To the reader: each result here is what a machine-learned model estimates the named functional would give, not a calculation or measurement. Some random noise has been added.

For the Sb_{O}–O_{i} center in sinoite (disilicon dinitride oxide), we find the ML-estimated HSE06 pair binding energy for neutral pair from neutral constituents (energy released on pairing) to be 1.8 eV.
We report the ML-estimated HSE06 attachment energy (one extra neutral interstitial joining a neutral cluster, positive if bound) for the complex formed when interstitial vanadium joins a vacancy with four S on neighbouring lattice sites in diamond cubic Si (Fd-3m) as 0.0 eV.
[ML-estimated HSE06] The binding energy (neutral defects, energy released on pairing) for Co on Si's site next to interstitial Hf in zinc-blende SiGe (F-43m, an ordered alloy) is 2.5 eV.
Method: ML-estimated HSE06; property: pair binding energy (positive means attraction) for neutral defects; structure: the phosphorus-silver pair (P_Si–Ag_i) in zinc-blende Si0.5Ge0.5 (long-range-ordered alloy); value: about 0.5 eV.
The ML-estimated r2SCAN+rVV10 value of the work of separation for the Na (110)/LaAlO3 (11-20) stack with 8.7 C atoms per square nanometre between the layers (remark: this method failed a lab check: a work of adhesion's change between two substrates) is 0.70 J/m^2.
Method: ML-estimated r2SCAN; property: interface segregation energy (lowest-energy interface site minus semiconductor bulk site); structure: interstitial Ta at the Ge (001) face beneath a layer of LaSi (remark: an idealized interface); value: -3.4 eV.
With exchange and correlation described by ML-estimated HSE06, the pair binding energy (energy cost of separating the pair) for neutral pair from neutral constituents for interstitial Cu next to interstitial Na in α-Al2O3 (R-3c) is about 0.6 eV.
Turning to the Vac_B-Ru_B associate in h-BN (No. 194), the ML-estimated HSE06 binding energy of the complex for neutral pair from neutral constituents (positive means attraction) amounts to about 3.6 eV.
Applied to a Sb dopant on a C site complexed with a Bi dopant on a Si site in 4H-silicon carbide (P63mc), ML-estimated HSE06 gives the binding energy Eb for neutral pair from neutral constituents (isolated defects minus complex) as about -0.1 eV.
ML-estimated r2SCAN puts the relaxed work of separation (impurity left on the energetically preferred surface) for a layer of Nb (110) on a substrate of HfN (110) with a sheet density of 9.8e14 S atoms per cm² sandwiched between them (remark: not checked against measurements) at 2.18 J/m^2.
For the ruthenium-cobalt pair (Ru_{i}–Co_{i}) in CuAu-I ordered InGaAs2 (P-4m2, tetragonal, ordered alloy), the pair binding energy (neutral pair from neutral constituents, positive = bound) at the ML-estimated HSE06 level of theory is 1.2 eV.
We consider interstitial Cl next to interstitial Mn in diamond-cubic Ge (Fd-3m), for which the ML-estimated HSE06 association energy (neutral pair from neutral constituents, energy released on pairing) is 0.14 eV.
Property: work of separation (relaxed, with the impurity staying on whichever surface gives the lower energy); system: Cu (111) deposited over 0.40 ML of Cl on N-terminated tungsten carbide-type TaN (10-12) (remark: this method has passed no lab check, and failed one on pairs that react); ML-estimated r2SCAN+rVV10 value: 0.5 J/m^2.
Next is the Ge–W complex ($\mathrm{Ge_{Si}}$–$\mathrm{W_{i}}$) in Si, where ML-estimated HSE06 puts the pairing energy for neutral defects (positive means attraction) at 0.07 eV.
For one Nb atom in an interstitial position attached to a vacancy decorated with four C on adjacent substitutional sites in Si, ML-estimated HSE06 gives the incremental binding energy (separate cluster and interstitial minus the combined complex, all neutral) as 3.4 eV.
